Machine-learning estimates, not calculations

formula & method & remark & result \\
\hline
hafnium(10$\bar{1}$1)/chromium tetraboride (001) & estimated r2SCAN+rVV10 & - & interface separation energy 4.54 J m-2 \\
magnesium(0001)/α-cristobalite-structured silica(111) interface & estimated r2SCAN+rVV10 & this method failed a lab check: a work of adhesion's change between two substrates & work of interfacial separation per unit area 0.86 J m-2 \\
ScPt(111)/AuZn(111) & estimated r2SCAN+rVV10 & - & interface separation energy 3.11 J m-2 \\
iridium(100)/TaRu(110) & estimated r2SCAN+rVV10 & - & interface separation energy 7.07 J m-2 \\